# Values estimated by a neural network for real and hypothetical materials (not simulated directly)

We ran ML-r²SCAN+rVV10 with HSE06 band edges on Fdd2 Y3Ge5(011) on Fm-3m SrS(100) (remark: this method failed a lab check) and found that its n-type Schottky barrier is 1.09 eV.
When Mo₂C(010)/LiBr(110) is calculated with ML-r²SCAN+rVV10 (remark: this method failed a lab check), the ideal work of separation (W_sep) is 0.98 J m⁻².
When Gd₂Sb₁₁Sn₃Ti₃₆ (Pmmm, orthorhombic) is calculated with ML-r²SCAN, the elastic shear modulus is 57 GPa.
We ran ML-r²SCAN+rVV10 on NiAl(110) on YAlO3(001) (orthorhombic perovskite structure) (remark: this method failed a lab check) and found that its separation work is 1.48 J m⁻².
We ran ML-r²SCAN+rVV10 on Os(0001)/C(0001) (graphite structure) (remark: this method failed a lab check) and found that its separation work is 0.62 J m⁻².
We ran ML-RPBE on the (112) surface of DySr2Ga2 (P4/nmm) and found that its E_ad of N using RPBE is -1.33 eV.
We ran ML-r²SCAN on GaNb₄Y₂ (I4/mcm, tetragonal) and found that its predicted electronic band gap is 0.00 eV.
When amorphous SiO₂/HfO₂ with a mixed-oxide dipole layer (50% In, 50% Nb) is calculated with ML-r²SCAN (remark: a learned potential made the glass; this method failed a lab check; the HfO2 is largely crystalline), the ΔVt is -0.139 V.
We ran ML-r²SCAN on Ga₆Hg₅Mn₂Rh₈Se₂₈ (P1, triclinic) and found that its E_form is -0.55 eV per atom.
We ran ML-r²SCAN on amorphous As91Ta9 oxynitride with 22% N (remark: a learned potential made the glass) and found that its per-atom formation energy is -1.58 eV per atom.
When YCuS₂(001)/Y₃TaO₇(110) is calculated with ML-r²SCAN+rVV10 (remark: this method failed a lab check), the ideal work of separation (W_sep) is 1.11 J m⁻².
When a (001)-oriented surface of Ag₂Au₂Ta₃ (I4/mmm, tetragonal) is calculated with ML-r²SCAN, the surface energy σ is 1.09 J m⁻².